Predictions of a model fitted to DFT for known or invented materials:

| Crystal | Symmetry | System | Functional | Remark | Result |
|---|---|---|---|---|---|
| amorphous Y33Si32Mg26Al9 oxynitride with 34% N | - | - | ML-r²SCAN with HSE06's shift | a learned potential made the glass; this method failed a lab check | predicted optical gap E_opt from Tauc extrapolation 4.37 eV |
| Cu2Ga2O5 | I-43m | - | ML-r²SCAN | - | hole effective mass 11.4 m₀ |
| Ba₃Be₄Si₄Bi₄O₂₁ | No. 7 | - | ML-HSE06 | - | predicted energy band gap 4.70 eV |
| ZnS0.625Te0.375/Si0.75Ge0.25 on Si(001) | - | - | ML-HSE06 + SOC | this method failed a lab check | hole barrier from the first layer into the second layer -0.25 eV |
| non-crystalline Y₀.₃₉Hf₀.₂₈Al₀.₂₁Ta₀.₁₂O₁.₇₆ | - | - | ML-r²SCAN+rVV10 | a learned potential made the glass | formation energy E_f -3.61 eV/atom |
| Ag₂GeTe₂Se | No. 36 | hydrogen interstitial | an ML model of the study of a defect (r²SCAN+rVV10, against HSE06's band edges) | further charges may be stable | ΔHf of the defect at EF = E_VBM + Eg/2 in its most favorable growth limit 1.33 eV |
| Cs6Rb6AlAs5 | Iba2 | - | ML-HSE06 | - | predicted energy band gap 0.94 eV |
| Lu2RuPt4Ge2 | I4/mmm | - | ML-r²SCAN | - | formation energy -0.86 eV/atom |
| 6H-SiC(000-1)/TaRh₃ interface | - | - | ML-r²SCAN with HSE06 band edges | this method failed a lab check | n-type Schottky barrier 0.99 eV |
| β-Al₁.₂₅In₀.₂₅Ga₀.₅O₃/β-Al₁.₂₅In₀.₅Ga₀.₂₅O₃ (substrate: β-In₀.₅Ga₁.₅O₃(010)) | - | - | an ML model of a dielectric-dependent hybrid + SOC | this method failed a lab check | electron barrier from the first layer into the second layer -0.23 eV |
| WMo₂Bi₆O₁₅ | No. 74 | - | ML-r²SCAN | - | mean linear CTE at 300 K 7.5 ppm/°C |
| a-Al₂O₃ covered by Tc₃Ru | - | - | ML-r²SCAN | a learned potential made the glass | unrelaxed Wad 2.01 J m-2 |
| In2Te3 | R3m | (0001) surface, from the bulk band edges | ML-HSE06 | - | ionisation energy 5.57 eV |
| Ba₂TiLi | No. 164 | - | ML-LDA | - | predicted energy band gap 0.00 eV |
| InTi₂C | No. 166 | neutral carbon vacancy, at the C-rich extreme | ML-r²SCAN | - | E_f 3.45 eV |
| CuTa₄C | No. 8 | - | ML-r²SCAN | - | mean linear CTE at 300 K 5.9 ppm/°C |
| Co2(PO4)(OH) | P1 | - | ML-r²SCAN | - | hole effective mass 10.7 m₀ |
| In0.25Al0.75As/Hg0.25Zn0.75S0.625Se0.375 on InP(001) | - | - | ML-HSE06 + SOC | this method failed a lab check | electron barrier from the first layer into the second layer -0.72 eV |
| K2Zn3Se4 | Ibam | - | ML-r²SCAN | without LO-TO splitting | highest Γ-point phonon frequency 248 cm-1 |
| Ge | No. 194 | germanium diffusion via vacancies, path: the easiest | ML-r²SCAN+rVV10 on a learned potential's paths | - | migration energy 0.35 eV |
| MoTa₃C₄ | No. 221 | - | ML-r²SCAN | - | ρ(300 K) 28.6 uOhm cm |
| Ag₃ZnNa₅S₅ | No. 194 | - | ML-HSEsol | - | εs 9.6 |
| TiN(001) on V-ended VB2(0001) (aluminium diboride structure) | - | - | ML-r²SCAN+rVV10 | this method failed a lab check | work of separation 3.24 J m-2 |
| Cd₂ZnMgS₄ | No. 121 | - | ML-r²SCAN and r²SCAN+rVV10 | - | high-frequency dielectric constant ε∞ 4.96 |